Surrogate-model predictions

Fm-3m Co2FeAl(111)/Cccm SrGa2Te4(010) interface by ML-predicted r2SCAN+rVV10 (remark: this method failed a lab check: work of separation) => work of separation 1.3 J/m²
calcium(111)/molybdenum mononitride (0001) interface by ML-predicted r2SCAN+rVV10 (remark: this method has passed no lab check, and failed one on pairs that react) => work of separation 3.47 J/m²
P6_3/mmc titanium(10-11)/I4_1md niobium arsenide (103) interface by ML-predicted r2SCAN+rVV10 => work of separation 3.99 J/m²
Pm-3m LaPb3(100)/Pm-3m LaCd(100) interface by ML-predicted r2SCAN+rVV10 => work of separation 1.93 J/m²
P4/mmm TaRu(101)/Fm-3m ytterbium(110) interface by ML-predicted r2SCAN+rVV10 => work of separation 2.25 J/m²
Fm-3m dysprosium dihydride (111)/P6_3/mmc erbium(0001) interface by ML-predicted r2SCAN+rVV10 => work of separation 2.13 J/m²
gold(001)/α-silicon nitride-type silicon nitride (0001) interface by ML-predicted r2SCAN+rVV10 (remark: this method failed its lab check) => work of separation 1.03 J/m²
I-42m Cu2ZnSiTe4(001)/R-3m copper gallium oxide (01-12) interface by ML-predicted r2SCAN+rVV10 => work of separation 0.65 J/m²
I4/mcm diiron boride (211)/Im-3m sodium(100) interface by ML-predicted r2SCAN+rVV10 => work of separation 1.3 J/m²
Fm-3m lanthanum monoselenide (100)/Pm-3n Mo3Ge(100) interface by ML-predicted r2SCAN+rVV10 => work of separation 2.08 J/m²
P2/c indium niobate (010)/Fdd2 platinum tetrafluoride (010) interface by ML-predicted r2SCAN+rVV10 => work of separation 1.18 J/m²
P-31c Ti3O(10-10) on I-42m Cu2ZnGeS4(103) by ML-predicted r2SCAN+rVV10 (remark: this method failed a lab check: work of separation) => work of separation 3.26 J/m²